Please note that all values here are machine-learned estimates of the indicated method's results, not actual calculations or measurements. Some random noise has been added.

For the binding energy Eb (positive if bound) for neutral pair from neutral constituents for the (Znᵢ + Auᵢ) complex in rutile (O₂Ti), the surrogate HSE value is 1.31 eV.
Result for the complex formed when an interstitial S atom joins the vacancy-centred CV cluster in diamond-cubic germanium (Fd-3m, cubic) (remark: all defects neutral), surrogate HSE level, stepwise interstitial binding energy: 3.65 eV.
The surrogate r²SCAN data give the segregation energy (negative when the best interface site is more stable than a site inside the semiconductor) for Nb (bcc) on SiGe (001) with Te on the Si sublattice at the interface (remark: an idealized interface) as -2.5 eV.
Note that the surrogate HSE pair binding energy for neutral pair from neutral constituents (energy cost of separating the pair) for Sr_Ge–Sn_Ge in diamond-cubic germanium is about 0.05 eV.
In the surrogate r²SCAN description of the Ca (001)-on-Hf-terminated HfB2 (0001) (aluminium diboride type) interface carrying S at an areal density of 8.6 nm^-2 (remark: not checked against measurements), the relaxed separation work is 1.8 J/m^2.
Surrogate HSE | the N_P–N_P center in InP | pairing energy (neutral defects, positive means attraction) | about 0.2 eV
